Calculated results with some random noise added

approximate HSE06 gives Ba_{Hf}-Y_{Hf} in monoclinic hafnium dioxide an association energy (isolated defects minus complex) for Fermi level in the middle of the gap of -0.24 eV. approximate HSE06 gives As_{Ga}-N_{As} in cubic gallium(III) arsenide an association energy (isolated defects minus complex) for neutral pair from neutral constituents of 1.15 eV. approximate HSE06 gives Fe on Ga's site next to N on O's site in beta-Ga2O3 in C2/m an association energy (isolated defects minus complex) for Fe_{Ga}[0] + N_{O}[+1] ⇌ (Fe_{Ga}-N_{O})[+1] of -0.09 eV. approximate HSE06 gives O_{C}-S_{C} in 4H-silicon carbide an association energy (isolated defects minus complex) for O_{C}[0] + S_{C}[0] ⇌ (O_{C}-S_{C})[0] of 1.16 eV. approximate HSE06 gives Ti_{Al}-Zn_{Al} in 2H-aluminum nitride an association energy (isolated defects minus complex) for Ti_{Al}[0] + Zn_{Al}[−1] ⇌ (Ti_{Al}-Zn_{Al})[−1] of -0.12 eV. approximate HSE06 gives Ti_{Si}-V_{N} in β-silicon nitride an association energy (isolated defects minus complex) for Ti_{Si}[0] + V_{N}[−1] ⇌ (Ti_{Si}-V_{N})[−1] of 1.82 eV. approximate HSE06 gives Be_{Ga}-V_{Ga} in wurtzite gallium(III) nitride (remark: Be_Ga–v_Ga(+2) can rearrange into a lower defect; the host may rearrange around Be_Ga–v_Ga(+2); Be_Ga–v_Ga can rearrange into a lower defect) an association energy (isolated defects minus complex) for Be_{Ga}[0] + V_{Ga}[+1] + h⁺ ⇌ (Be_{Ga}-V_{Ga})[+2] of 0.73 eV. approximate HSE06 predicts that In_{Si}-Cᵢ in diamond cubic silicon in Fd-3m has an association energy (isolated defects minus complex) for neutral pair from neutral constituents of 1.11 eV.